According to ML-r²SCAN+rVV10, glassy (HfO2)0.47(ZrO2)0.32(TiO2)0.21 (remark: a learned potential made the glass) has an E of 140 GPa.
At the ML-HSE06+SOC level, the AlSb0.5As0.5/InP0.5625As0.4375 heterojunction on a (001) Zn0.625Cd0.375Se substrate (remark: this method failed a lab check) shows a ΔEv (AlAs0.5Sb0.5 relative to InAs0.4375P0.5625) of 0.2 eV.
At the ML-r²SCAN+rVV10 with HSE06 band edges level, P21/c Bi2O3(010) on F-43m ErNiSb(110) (remark: 4f levels left out) shows a ΔEv (Bi2O3 relative to ErNiSb) of -2.2 eV.
At the ML-r²SCAN level, the AgHf/amorphous Al2O3 interface (remark: a learned potential made the glass) shows a rigid work of separation of 1.5 J/m².
At the ML-r²SCAN+rVV10 level, Ge in dilute solid solution in hexagonal selenium in P6_3/mmc shows a solution enthalpy referenced to the pure solute element of -0.3 eV.
According to ML-r²SCAN+rVV10 with HSE06 band edges, R-3m Al4C3(0001) on Cmc21 Si2N2O(100) has a ΔEv (Al4C3 relative to Si2N2O) of 2.8 eV.
According to ML-r²SCAN, amorphous Sb51Al49 oxynitride with 40% N (remark: a learned potential made the glass) has a formation energy of -1.6 eV atom⁻¹.
According to ML-HSE, monoclinic AgBaSe4Ta in C2/m has an estimated band gap Eg of 2.2 eV.